Source of all values: a machine-learned model estimating the named method's output, not calculations or measurements. Some random noise has been added.

Going by surrogate r2SCAN, the minimum segregation energy (interface minus semiconductor interior, at the most favourable site) for Te on a host lattice site at the SiGe(001) face beneath a layer of Ga (remark: an idealized interface) should be -2.2 eV.
For the Ru_{i}–Pt_{i} center in zircon (ZrSiO4), surrogate HSE06 gives the binding energy (positive if they attract) (between neutral defects) as 1.3 eV.
The surrogate HSE06 functional places the Eb for neutral pair from neutral constituents (energy released on pairing) for a vacancy of Si next to Cd on Si's site in ZrSiO4 (I41/amd) at 1.6 eV.
Q: What is the surrogate r2SCAN film-substrate work of separation (including relaxation, with the impurity remaining on the surface where it is more stable) for the interface between Zn(0001) and C-terminated WC(0001) containing 9.8 N atoms per square nanometre (remark: not checked against measurements)? A: about 1.3 J/m^2.
Here the interface segregation energy for Te on a host lattice site at the interface of amorphous Al2O3 on Si(001) (remark: an idealized interface; a learned potential made the glass) is given by surrogate r2SCAN as -2.52 eV.
The work of separation obtained with surrogate r2SCAN for an overlayer of Pt3Sn(111) on Pd-terminated PdCoO2(0001) with 0.42 ML of C at the buried interface (remark: not checked against measurements) is 3.0 J/m^2.
With the surrogate HSE06 functional, the E$_{bind}$ (neutral pair from neutral constituents, positive = bound) for P on Ga's site next to Sr on In's site in CuAu-I ordered InGaAs2 (P-4m2, an ordered alloy) works out to 1.1 eV.
The surrogate HSE06 prediction for the binding energy (positive if they attract) (between neutral defects) of a gallium–arsenic defect pair (Ga_Cu–As_O) in cuprite red copper oxide is 0.88 eV.
Method: surrogate HSE06; property: pairing energy (neutral pair from neutral constituents, positive if bound); structure: Ag on Ge's site next to interstitial Pt in zinc-blende SiGe (F-43m, an ordered alloy); value: 1.78 eV.
With surrogate r2SCAN, the interfacial dopant segregation energy for Bi occupying one Si site at the interface that SiGe(001) forms with Ti (remark: an idealized interface) is about -1.12 eV.
[surrogate HSE06] The binding energy (positive if they attract) (between neutral defects) for the (O_i–Sc_i) defect complex in zinc-blende SiGe (an ordered alloy) is 1.27 eV.
Q: What is the surrogate HSE06 incremental interstitial binding energy for a vacancy decorated with three In on adjacent substitutional sites in diamond-cubic Ge with the Mo_i defect attached (remark: all defects neutral)? A: 2.02 eV.
System: the Mn interstitial placed at the Pd (fcc)-on-Si(001) interface (remark: an idealized interface); functional: surrogate r2SCAN; best-site segregation energy (interface minus semiconductor interior): -2.3 eV.
Property: binding energy of the complex (neutral defects, > 0 is attractive); system: substitutional gallium on the indium site adjacent to substitutional barium on the indium site in cubic indium(III) oxide; surrogate HSE06 value: 0.0 eV.
For Ag(001) on Ta-terminated Ta2B(001) with 1.0e15 O atoms per square centimetre between them (remark: not checked against measurements), the surrogate r2SCAN relaxed work of separation is about 0.29 J/m^2.
The binding energy (positive if they attract) (between neutral defects) that surrogate HSE06 assigns to a vacancy of O next to Cu on N's site in Si2N2O (Cmc21) is 2.2 eV.
System: C at a site normally held by Si at the amorphous TiO2/Si(001) interface (remark: an idealized interface; a learned potential made the glass); functional: surrogate r2SCAN; interface segregation energy (lowest-energy interface site minus semiconductor bulk site): -1.14 eV.
The predicted relaxed separation energy per unit area for Ir(111)/Nb2O5(110) with 0.25 ML of C between film and substrate (remark: not checked against measurements), using surrogate r2SCAN, is 0.0 J/m^2.
